| crystal | space group | functional | remark | result |
|---|---|---|---|---|
| SAuGa(010) slab | Pnma, orthorhombic | ML-RPBE | - | RPBE adsorption energy of O 1.7 eV |
| CrRhSeO2 | I4/mmm | ML-HSEsol | - | enthalpy of formation -1.2 eV per atom |
| Ni6Ge3As(100) slab | C2, monoclinic | ML-RPBE | - | adsorption energy of CO calculated with the RPBE functional -1.4 eV |
| MgPdPt | P63/mmc, hexagonal | ML-r²SCAN | - | bulk modulus B0 153 GPa |
| zinc selenogallate | P-42m, tetragonal | ML-r2SCAN+rVV10 | - | rigidity modulus 29 GPa |
| LiGeIrS4 | Imma, orthorhombic | ML-r²SCAN | - | electron effective mass 0.5 mₑ |
| Sc2Pt–InAlAs2(001) interface | - | ML-r2SCAN with HSE06 band edges | this method failed a lab check | Schottky barrier to the conduction band 0.3 eV |
| Zr6CoSn2 | P-62m, hexagonal | ML-r²SCAN | - | ωp 3.4 eV |